Within ML-r²SCAN+rVV10, trigonal SiGeSb [P-3m1] is found to have a colour CIELAB (L*) of 72.1. Within ML-DFT-r2SCAN, La3Rh2Zn4 [C2/m] is found to have a colour CIELAB (L*) of 78.5. Sc4Co2CuGa [R-3m] was studied in ML-DFT-r2SCAN, where its colour CIELAB (L*) equals 72.6. hexagonal Ru3Mg3PdPt2 [P-62m] was studied in ML-DFT-r2SCAN, where its colour CIELAB (L*) equals 83.9.